1L BiOCl/Bi (0001)
functional: ML-r2SCAN+rVV10 with HSE06 band edges
remark: this method failed a lab check
electron barrier: -0.16 eV

Cu3HgLiO6Te (C2)
functional: ML-r2SCAN+U
formation energy: -0.99 eV/atom

Si–amorphous P0.5Al0.5O1.22N0.52 interface
functional: ML-r2SCAN with hybrid band edges
remark: a learned potential made the glass; this method failed a lab check
electron barrier: 2.45 eV

rhombohedral ZnSnF6 (01-12) contacted by cubic RuAl (110)
functional: ML-r2SCAN+rVV10 with HSE06 band edges
remark: this method failed a lab check
electron barrier: 0.39 eV

dimercury dichloride (P6_3mc)
functional: ML-hybrid DFT (HSE06)
electronic permittivity: 4.30

InPb2S5Se (Pnnm), vacancy on the Se sublattice (VSe)
functional: ML-hybrid DFT (HSE06)
remark: further charges may be stable
transition level above valence band (0/-1): 0.89 eV

orthorhombic AgCu2PS4 (010)/rhombohedral Al2O3 (01-12) interface
functional: ML-r2SCAN+rVV10
remark: this method failed a lab check
work of separation: 0.58 J/m²

trigonal BaMg2Bi2 (0001)/hexagonal BaAgSb (11-20) heterostructure
functional: ML-r2SCAN+rVV10 with HSE06 band edges
valence offset (film less substrate): -0.21 eV

SSe2Te6Zn9 (P-1)
functional: ML-r2SCAN and r2SCAN+rVV10
electronic permittivity: 7.39

(011)-oriented CoNa2O2 surface (Immm)
functional: ML-DFT (r2SCAN)
surface energy: 0.49 J/m2

Ir (001)/AlPO4 (10−12) stack
functional: ML-r2SCAN+rVV10 with HSE06 band edges
electron barrier: 3.45 eV

La9Ni4Pd2Si9 (C2/m)
functional: ML-hybrid DFT (HSE06)
predicted band gap: 0.00 eV

(100)-oriented CaHfO5Si surface (C2/c), from the bulk band edges
functional: ML-DFT (r2SCAN)
ionization energy: 7.21 eV

AuGe15O48Zn16 (P1)
functional: ML-hybrid DFT (HSE06)
predicted band gap: 2.00 eV

(115)-oriented Ni3OsSc surface (Fmmm)
functional: ML-DFT (r2SCAN)
work function: 4.49 eV

U3N5 (P-1), N migration by the vacancy mechanism, path: the easiest
functional: ML-r2SCAN on a learned potential's paths
migration barrier: 0.99 eV

GeInTi2 (Pmmn)
functional: ML-DFT (r2SCAN)
shear modulus: 54 GPa

IrO9PtSr4 (Pn-3)
functional: ML-r2SCAN and HSE06
static dielectric constant: 14.0

CoNi3P2 (Ibam)
functional: ML-DFT (r2SCAN)
formation energy: -0.48 eV/atom

Ca2W7N10 (P4/mmm), neutral N vacancy, N-rich
functional: ML-DFT (r2SCAN)
formation energy: 1.34 eV

(011)-oriented Cs3GaSb2 surface (C2/m)
functional: ML-DFT (r2SCAN)
surface energy: 0.14 J/m2

DyY3 (Pnma)
functional: ML-DFT (r2SCAN)
formation energy: 0.03 eV/atom

(110)-oriented Fe2O8Ti3 surface (P4_332)
functional: ML-DFT (r2SCAN)
surface energy: 0.93 J/m2

a-GeSiSbSeS (atomic ratio Ge:Si:Sb:Se:S = 5:15:10:44:26)
functional: ML-r2SCAN+D3
remark: a learned potential made the glass
formation energy: -0.32 eV/atom